These calculated values have been blurred a little, so none is exact.

At the approximate HSE06 level, the binding energy of the complex (energy released on pairing) for neutral pair from neutral constituents for Al on Si's site next to interstitial H in 3C-SiC (F-43m) (remark: Al_Si(0) may not be converged) is about 3.16 eV.
For the binding energy of the complex (energy released on pairing) for neutral pair from neutral constituents of the As_{Si}–V_{O} complex in alpha-quartz silica (P3221), approximate HSE06 yields 2.4 eV.
In the approximate HSE06 description of C on N's site next to a vacancy of N in beta-Si3N4 (P63/m), the binding energy of the complex (energy released on pairing) for neutral pair from neutral constituents is about 1.54 eV.
For the Zr_{Hf}–H_{i} complex in polar orthorhombic hafnium oxide (Pca21), approximate HSE06 gives the binding energy of the complex (energy released on pairing) for neutral pair from neutral constituents as -0.12 eV.
Q: What is the approximate HSE06 binding energy of the complex (energy released on pairing) for neutral pair from neutral constituents for the C_{O}–Cl_{O} complex in alpha-alumina (R-3c)? A: 6.11 eV.
Note that the approximate HSE06 binding energy of the complex (energy released on pairing) for neutral pair from neutral constituents for the Sn_{Ga}–Zn_{Ga} complex in wurtzite gallium nitride (P63mc) is 3.23 eV.
The approximate HSE06 functional places the binding energy of the complex (energy released on pairing) for neutral pair from neutral constituents for the Ti_{Hf}–Zr_{Hf} complex in o-hafnium oxide (Pca21) at 0.02 eV.
Here the binding energy of the complex (energy released on pairing) for neutral pair from neutral constituents for Zn on Ga's site next to interstitial Ga in beta-Ga2O3 (C2/m) is given by approximate HSE06 as 4.1 eV.
Evaluating the binding energy of the complex (energy released on pairing) for neutral pair from neutral constituents for Mg on Zn's site next to interstitial H in InGaZnO4 (P2/m, an ordered alloy) with approximate HSE06 gives about -0.2 eV.
The value we adopt for the approximate HSE06 binding energy of the complex (energy released on pairing) for neutral pair from neutral constituents of Al on Zn's site next to Si on Zn's site in wurtzite ZnO (P63mc) is about -1.36 eV.
